KMgAsBr6 (space group P312) by ML-r2SCAN+rVV10 => m_h* 9.3 m₀
Na3Mn2TeO6 (space group C2/m) by ML-r2SCAN+U => m_h* 10.3 m₀
CaPd(BO3)2 (space group R-3) by ML-r2SCAN => m_h* 2.84 m₀
Zr2Rh2S7 (space group Imm2) by ML-r2SCAN+rVV10 => m_h* 1.37 m₀